About these data: all values are estimated by a machine-learned model of the named method and are neither calculated nor measured. Some random noise has been added.

Within the surrogate HSE approximation, the Eb (neutral defects, isolated defects minus complex) for a P–Hf defect pair (P_O–Hf_i) in θ-alumina (C2/m) takes the value 5.0 eV.
For a dopant-vacancy complex of composition Sb2Mg2V in diamond cubic Si (Fd-3m) (remark: all defects neutral), the surrogate HSE total vacancy-dopant binding energy is 7.4 eV.
The surrogate r²SCAN relaxed separation energy per unit area for a layer of Al(111) on a substrate of LiF(001) with a sheet density of 1.4e15 fluorine atoms per cm² sandwiched between them (remark: not checked against measurements) is 0.45 J/m².
The predicted binding energy (positive if they attract) (between neutral defects) for the (Ru$_\text{i}$ + H$_\text{As}$) complex in GaAs, using surrogate HSE, is 2.6 eV.
Property: segregation energy (final minus initial energy as the dopant leaves the semiconductor interior for the best interface site); system: an interstitial manganese atom at the RhO2 (relaxed from COD 1538934)/Si(110) interface (remark: an idealized interface); surrogate r²SCAN value: -0.3 eV.
Q: What is the surrogate HSE Eb for neutral defects (positive if bound) for the Sb_{As}–Ti_{Ga} center in CuAu-I ordered In0.5Ga0.5As (atomically ordered alloy)? A: 0.6 eV.
If you need the relaxed interfacial work of separation for Y(0001) in contact with ε-TaN-structured TaN(10-11) across an interface containing 0.42 ML of fluorine (remark: not checked against measurements), surrogate r²SCAN gives 2.6 J/m².
When substitutional Ge on the Cd site complexed with vanadium in an interstitial position in CdTe is treated with surrogate HSE, the complex binding energy (neutral defects, isolated defects minus complex) is 2.0 eV.
In surrogate r2SCAN+rVV10, the relaxed adhesion energy (work per area to split the interface, minimized over which surface keeps the impurity) associated with Ag(111) on Ti5Si3(10-10) with 4.6 atoms of carbon per square nanometre where the two meet (remark: this method has passed no lab check, and failed one on pairs that react) is 1.9 J/m².
The association energy (energy released on pairing, with all species neutral) for the chlorine adatom with a single manganese atom replacing W as its nearest neighbour in 1L WS2, according to surrogate HSE, is 1.5 eV.
For the fluorine interstitial at an interface site in the ReSi/Si(111) stack (remark: an idealized interface), the surrogate r²SCAN segregation energy (minimum dopant energy over interface sites minus its energy within the semiconductor) is -2.1 eV.
